Values estimated by a neural network for known or invented materials.

CuPd(110)–silica(111) (α-cristobalite type) interface by ML-r²SCAN+rVV10 (remark: this method failed a lab check) => work of separation 0.8 J/m²
Mg(0001) on PbF2(111) (fluorite structure) by ML-r²SCAN+rVV10 (remark: this method failed a lab check) => work of separation 0.8 J/m²
tin(100)–Sr-terminated cubic perovskite-structured SrVO<sub>3</sub>(001) interface by ML-r²SCAN+rVV10 (remark: this method failed a lab check) => work of separation 0.7 J/m²
Sr(001) on MoO2(010) (tugarinovite structure) by ML-r²SCAN+rVV10 (remark: this method failed a lab check) => work of separation 2.1 J/m²
aluminum(111)–Si-terminated X1 oxyorthosilicate-structured lanthanum oxyorthosilicate (010) interface by ML-r²SCAN+rVV10 (remark: this method failed a lab check) => work of separation 0.9 J/m²
tungsten(110)–germanium dioxide (100) (rutile type) interface by ML-r²SCAN+rVV10 (remark: this method failed a lab check) => work of separation 2.9 J/m²
osmium(0001)–TiO2-terminated cubic perovskite-structured barium titanate (001) interface by ML-r²SCAN+rVV10 (remark: this method failed a lab check) => work of separation 2.0 J/m²
gold(111)–Al-terminated aluminium diboride-structured aluminum diboride (10−14) interface by ML-r²SCAN+rVV10 (remark: this method failed a lab check) => work of separation 2.4 J/m²
iridium(111)–W5Si3-structured pentamolybdenum trisilicide (101) interface by ML-r²SCAN+rVV10 (remark: this method failed a lab check) => work of separation 4.9 J/m²
rhodium(001)–N-terminated ε-Fe2N-structured ditantalum nitride (11−21) interface by ML-r²SCAN+rVV10 (remark: this method failed a lab check) => work of separation 3.8 J/m²
molybdenum(110)–rutile-structured iridium oxide (101) interface by ML-r²SCAN+rVV10 (remark: this method failed a lab check) => work of separation 4.6 J/m²
CuZn(110)–rock salt-structured potassium bromide (001) interface by ML-r²SCAN+rVV10 (remark: this method failed a lab check) => work of separation 0.3 J/m²
strontium(001)–rock salt-structured calcium oxide (001) interface by ML-r²SCAN+rVV10 (remark: this method failed a lab check) => work of separation 0.4 J/m²
iridium(111)–Si-terminated caesium chloride-structured ruthenium monosilicide (111) interface by ML-r²SCAN+rVV10 (remark: this method failed a lab check) => work of separation 3.9 J/m²
Bi(0001) on WB(110) (α-MoB structure) by ML-r²SCAN+rVV10 (remark: this method failed a lab check) => work of separation 1.0 J/m²
cadmium(0001)–B-terminated aluminium diboride-structured scandium diboride (0001) interface by ML-r²SCAN+rVV10 (remark: this method failed a lab check) => work of separation 2.2 J/m²
titanium nitride (001)–zircon-structured scandium phosphate (100) interface by ML-r²SCAN+rVV10 (remark: this method failed a lab check) => work of separation 0.7 J/m²
CuAu(101)–scheelite-structured calcium molybdate (001) interface by ML-r²SCAN+rVV10 (remark: this method failed a lab check) => work of separation 0.5 J/m²
thallium(0001)–monoclinic tungsten trioxide-structured tungsten trioxide (001) interface by ML-r²SCAN+rVV10 (remark: this method failed a lab check) => work of separation 0.7 J/m²
CuPd(110) on N-ended TaN(11−21) (ε-TaN structure) by ML-r²SCAN+rVV10 (remark: this method failed a lab check) => work of separation 2.8 J/m²
ruthenium(0001)–Al-terminated aluminium diboride-structured aluminum diboride (10−14) interface by ML-r²SCAN+rVV10 (remark: this method failed a lab check) => work of separation 3.9 J/m²
aluminum(111)–wolframite-structured zinc tungstate (010) interface by ML-r²SCAN+rVV10 (remark: this method failed a lab check) => work of separation 0.9 J/m²
CuZn(110) on GeO2(100) (rutile structure) by ML-r²SCAN+rVV10 (remark: this method failed a lab check) => work of separation 0.7 J/m²
CuZn(110)–lithium niobate-structured lithium niobate (11−20) interface by ML-r²SCAN+rVV10 (remark: this method failed a lab check) => work of separation 0.8 J/m²